Estimates for ideal, clean interfaces

Fd-3m YRh2(111) on Im-3m Ta(111) / estimated r²SCAN+rVV10 / work of separation: 4.26 J/m²